Machine-learning estimates, not calculations

- wurtzite GaN in No. 186, Ge_Ga–Mn_Ga complex: ML-estimated HSE06 hybrid DFT binding energy (positive if they attract) (Fermi level at the conduction band's bottom) 0.52 eV
- wurtzite AlN in No. 186, Y_Al–Mn_i complex: ML-predicted HSE06 hybrid DFT binding energy (positive if they attract) (between neutral defects) 0.36 eV